Estimates from a network trained on simulations for materials that may not exist

Ga₃Ni₂O₃₄P₈Zn₃ (space group P-1, #2), zinc interstitial migration, ion charge: 2, path: the easiest
functional: ML-r²SCAN on a learned potential's paths
E_m: 0.67 eV

NSc (space group Fm-3m, #225), V_N migration, path: the easiest
functional: ML-r²SCAN on a learned potential's paths
E_m: 3.47 eV

Ga₃Ge₂NbO₁₄Pb₃ (space group P321, #150), V_Pb migration, ion charge: 2, path: the easiest
functional: ML-HSE06 on a learned potential's paths
E_m: 1.65 eV

F₅LaN₄Si₂Sr₃ (space group Cm, #8), fluorine interstitial migration, ion charge: -1, path: the easiest
functional: ML-r²SCAN on a learned potential's paths
E_m: 0.42 eV

Ca8TeSe7 (space group F-43m), Ca migration by the interstitial mechanism, charge: 2, path: the easiest
functional: ML-r²SCAN on a learned potential's paths
E_m: 0.87 eV

ordered TiSn₀.₇₅Si₀.₂₅ (space group Cmce, #64), V_Sn migration, path: the easiest
functional: ML-r²SCAN on a learned potential's paths
E_m: 0.67 eV

SrMnO3 (space group P63/mmc), O migration by the vacancy mechanism, charge: -2, path: the easiest
functional: ML-r²SCAN+U on a learned potential's paths
E_m: 0.74 eV

ordered Cs₀.₅K₀.₅VCl₄ (space group R-3, #148), cesium interstitial migration, ion charge: 2, path: the easiest
functional: ML-r²SCAN+U+rVV10 on a learned potential's paths
E_m: 0.49 eV